Estimates for ideal, clean interfaces

Zn (0001)–SiC (11−20) (4H type) interface / estimated r²SCAN+rVV10 (remark: this method failed its lab check) / reversible work per unit area to separate the interface into two free surfaces 1.71 J/m^2
RbNdSe<sub>2</sub> (0001)/hexagonal Si<sub>3</sub>N<sub>4</sub> (10-10) stack / estimated r²SCAN+rVV10 / work per unit area to separate the interface into two free surfaces 0.75 J/m^2
F-43m GaAs(100) on P4/nmm BiOI(001) / estimated r²SCAN+rVV10 / work per unit area to separate the interface into two free surfaces 0.34 J/m^2
TbZn (110)/CuAlTe<sub>2</sub> (110) stack / estimated r²SCAN+rVV10 (remark: this method failed a lab check: work of separation) / work per unit area to separate the interface into two free surfaces 1.52 J/m^2
Ca(001) on ReO3(110) (rhenium trioxide structure) / estimated r²SCAN+rVV10 (remark: this method has passed no lab check, and failed one on pairs that react) / reversible work per unit area to separate the interface into two free surfaces 2.75 J/m^2